Learned estimates of DFT results for known or invented materials:

single-layer GaSe/Sb(01-12) by ML-r²SCAN+rVV10 with HSE06 band edges (remark: this method failed a lab check) => n-SBH 0.86 eV
KBr(001) with a Re(0001) overlayer by ML-r²SCAN+rVV10 (remark: this method failed a lab check) => interfacial work of separation 0.47 J/m2
Ce2Zr3O10 (C2) by ML-r²SCAN+rVV10 => rigidity modulus 76 GPa
tetragonal Be2 Cd1 Mg1 S4 (I-42m), Vac_S, growth conditions giving the lowest defect formation energy by ML-r²SCAN with HSE06 band edges (remark: further charges may be stable) => E_form (EF at midgap) 1.82 eV
cubic SrO(100)/body-centered cubic Ag3PO4(110) interface by ML-r²SCAN+rVV10 (remark: this method failed a lab check) => interfacial work of separation 1.07 J/m2
P63/mmc K3As(10-10) on P-3m1 La2O2Se(01-11) by ML-r²SCAN+rVV10 (remark: this method failed a lab check) => interfacial work of separation 0.32 J/m2
monoclinic Cd1 Mn2 S4 (P2/c) by ML-r²SCAN+rVV10 => formation energy from the elements -0.82 eV/atom
Li2BeSiO4 (P2) by ML-DFT-r2SCAN => static dielectric constant κ 6.19
rhombohedral O4 Pa1 Th1 (R-3m) by ML-DFT-r2SCAN => rigidity modulus 88 GPa
orthorhombic Cu1 Na3 Te2 (Pnma), Vac_Te, growth conditions giving the lowest defect formation energy by ML-r²SCAN+rVV10 with HSE06 band edges (remark: further charges may be stable) => E_form (EF at midgap) 2.60 eV
double-layer GeSb2Se4 by ML-r²SCAN+rVV10 (remark: this method failed a lab check) => work of adhesion 0.322 J/m2
3C-SiC(110) with an IrGe overlayer by ML-r²SCAN with HSE06 band edges (remark: this method failed a lab check) => n-SBH 0.75 eV